1. IrCuTeO6 [C2/c]: ML-r2SCAN+U unscreened plasma frequency 0.9 eV
2. Sn2Sc5Te2 [Cmce]: ML-r²SCAN unscreened plasma frequency 1.6 eV
3. In3Pb2O10 [Cm]: ML-r²SCAN unscreened plasma frequency 0.6 eV
4. Mg3Co2Cu3PdRh3 [R3]: ML-r²SCAN unscreened plasma frequency 3.8 eV
5. AlFeY4 [C2/m]: ML-r²SCAN unscreened plasma frequency 1.9 eV
6. TaLaN2 [Pnma]: ML-r²SCAN ħω_p (r²SCAN) 2.4 eV
7. VNi3Cu2Si4 [R-3m]: ML-r²SCAN unscreened plasma frequency 3.2 eV
8. CuSc3Ba2 [Pmmm]: ML-r²SCAN unscreened plasma frequency 2.0 eV
9. CuPbSeO2 [P1]: ML-r2SCAN, from the Fermi surface ⟨ω_p⟩ 1.8 eV
10. Sn2Cu11La3As3O11 [P6_3/mmc]: ML-r²SCAN unscreened plasma frequency 1.7 eV
11. ZrHgRhNi [F-43m]: ML-r²SCAN unscreened plasma frequency 4.7 eV
12. CuPd2Ca2 [Immm]: ML-r²SCAN unscreened plasma frequency 4.7 eV
13. V3K5Cl12 [P-62m]: ML-r2SCAN+U+rVV10 unscreened plasma frequency 0.3 eV
14. Ni2Er5Te2 [Cmcm]: ML-r²SCAN unscreened plasma frequency 2.0 eV
15. Ag12Zn2MgY2Sr [F-43m]: ML-r²SCAN unscreened plasma frequency 4.2 eV
16. ordered ScTe0.5S0.5 [R3m]: ML-r²SCAN unscreened plasma frequency 1.1 eV
17. ZnAu2CuMg2Sc2 [P-4m2]: ML-r²SCAN unscreened plasma frequency 5.3 eV
18. BiSnPt6 [Cmcm]: ML-r²SCAN unscreened plasma frequency 3.3 eV
19. La6ScCd2S14 [P3]: ML-r²SCAN unscreened plasma frequency 1.1 eV
20. Rh16AgAl2Ca4 [Pmm2]: ML-r²SCAN unscreened plasma frequency 3.5 eV
21. InSr2Ba [Immm]: ML-r²SCAN unscreened plasma frequency 2.4 eV
22. CuNiCa2 [P2_1/m]: ML-r²SCAN unscreened plasma frequency 3.8 eV
23. Au13Bi12Sn2Ba3 [P6_3/m]: ML-r2SCAN+rVV10 unscreened plasma frequency 2.7 eV
24. CuFe5Ti6 [Immm]: ML-r²SCAN unscreened plasma frequency 4.1 eV
25. Sn8Cu12Sc9Sb4 [P-1]: ML-r²SCAN unscreened plasma frequency 2.2 eV
26. RhRuMn2Ti4 [Fm-3m]: ML-r²SCAN unscreened plasma frequency 3.8 eV
27. Pd4MgY5 [P4/mmm]: ML-r²SCAN unscreened plasma frequency 4.7 eV
28. Au2RhInSc [F-43m]: ML-r²SCAN unscreened plasma frequency 5.4 eV
29. BiCo2Si [P4/mmm]: ML-r²SCAN unscreened plasma frequency 4.8 eV
30. Ba2SrGa2Sb4Pd3 [Cmcm]: ML-r²SCAN unscreened plasma frequency 2.9 eV
31. Na6In2Si2Pd13Rh [Cmcm]: ML-r²SCAN unscreened plasma frequency 2.9 eV
32. Al2CuCo [P4/mmm]: ML-r²SCAN unscreened plasma frequency 5.7 eV